ML estimates for materials that may not exist (not calculations).

Task: estimate the ML-r2SCAN+rVV10 result for single-layer PdS2 in contact with ZrSiS.
Answer: work of adhesion W_adh for rigid separation 0.29 J/m^2

Task: estimate the ML-r2SCAN+rVV10 result for single-layer TiS3 in contact with 1T-TaS2.
Answer: work of adhesion W_adh for rigid separation 0.30 J/m^2